Estimates for ideal, clean interfaces

formula & theory & remark & work of separation [J/m²] \\
\hline
Ti3AlC(100) [Pm-3m]/NbSe2(0001) [P63/mmc] interface & estimated r2SCAN+rVV10 & - & 1.94 \\
PdCoO2(01-12) [R-3m]/MgO2H2(0001) [P-3m1] interface & estimated r2SCAN+rVV10 & this method failed a lab check: work of separation & 0.49 \\
Fm-3m ScB12(110) on Fd-3m Si(110) & estimated r2SCAN+rVV10 & this method failed a lab check: work of separation & 3.43 \\
WN(10-12) [P-6m2]/Bi4Se3(0001) [R-3m] interface & estimated r2SCAN+rVV10 & - & 2.31 \\
MoGe2(101) [Pnma]/CaSb2O6(10-12) [P-31m] interface & estimated r2SCAN+rVV10 & this method failed a lab check: work of separation & 1.76 \\
W5Si3(100) [I4/mcm]/TaP(001) [I41md] interface & estimated r2SCAN+rVV10 & - & 4.64 \\
Nb2B3(010) [Cmcm]/CuNbO3(110) [C2/m] interface & estimated r2SCAN+rVV10 & this method failed a lab check: work of separation & 2.83 \\
Y5Ge3(10-10) [P63/mcm]/Zn2SnO4(100) [Imma] [spinel (110)] interface & estimated r2SCAN+rVV10 & this method failed a lab check: work of separation & 3.17 \\
V8N(100) [P42/mnm]/PdHg(111) [P4/mmm] interface & estimated r2SCAN+rVV10 & - & 3.71 \\
Na(110) [Im-3m]/AgBr(100) [Fm-3m] interface & estimated r2SCAN+rVV10 & this method failed a lab check: work of separation & 1.3 \\
Im-3m Nb(110) on Fm-3m AgBr(111) & estimated r2SCAN+rVV10 & this method failed a lab check: work of separation & 2.07 \\
FePd(001) [P4/mmm]/NaRhO2(0001) [R-3m] interface & estimated r2SCAN+rVV10 & this method failed a lab check: work of separation & 1.02 \\
OsP2(010) [Pnnm]/SrBiO3(011) [P21/c] interface & estimated r2SCAN+rVV10 & - & 1.52 \\
Fm-3m ThN(100) on R-3m KPrO2(10-14) & estimated r2SCAN+rVV10 & this method failed a lab check: work of separation & 1.43 \\
Mo2N(001) [I41/amd]/LuRh2(100) [Fd-3m] interface & estimated r2SCAN+rVV10 & - & 3.13 \\
Sr2TiO4(001) [I4/mmm]/MnSe(100) [Fm-3m] interface & estimated r2SCAN+rVV10 & - & 1.25 \\